Surrogate-model predictions

formula	space group	case	functional	remark	result
rock-salt MgO	-	complex of a vanadium interstitial and a hydrogen interstitial	ML-predicted HSE06	-	binding energy for neutral defects (energy released on pairing) 2.84 eV
zinc-blende SiGe	F-43m	extra, interstitial Li atom beside B substituting for Ge, an ordered alloy	ML-predicted HSE06	-	binding energy of the 0 complex 0.3 eV
bulk hexagonal BN	-	As in place of one N atom next to a B atom occupying a N site	surrogate HSE06	shallow levels aren't counted	energy of the 0/-1 transition above the valence band top 3.85 eV
polar orthorhombic HfO2	-	Si_O substitutional defect directly beside Sr on the Hf sublattice	ML-estimated HSE06	shallow levels aren't counted	thermodynamic charge transition level (+4/+2) from the valence band 2.77 eV
zinc-blende InP	F-43m	Zr atom occupying an In site beside C substituting for P	estimated HSE06	-	neutral binding energy 1.77 eV
α-Al2O3	-	1NN complex of a single Be atom replacing Al with O at an interstitial site	surrogate HSE06	-	energy gain upon Be_Al(-1) + O_i(+1) → Be_Al–O_i(0) 1.55 eV
germanium	-	nearest-neighbor pair of Te replacing a Ge atom and C substituting for Ge	ML-estimated HSE06	shallow levels aren't counted	transition level above valence band (+2/+1) 0.37 eV
ZnO	P63mc	interstitially diffusing I in the +3 charge state, wurtzite	estimated r2SCAN	-	kinetic barrier to long-range diffusion 0.95 eV
cuprite Cu2O	-	Br interstitial [-1]	estimated HSE06	-	migration barrier 0.24 eV
WS2	-	Zr atom at an interstitial site in charge state +1, bulk 2H	surrogate HSE06	-	energy barrier for diffusion (excluding formation) 1.65 eV
SiC	-	0 state of diffusing Co interstitials, 3C	estimated r2SCAN	-	migration energy 1.92 eV
β-Si3N4	-	extra, interstitial Cr atom paired with an extra, interstitial Na atom	ML-predicted HSE06	-	binding energy evaluated at the valence band's top -1.28 eV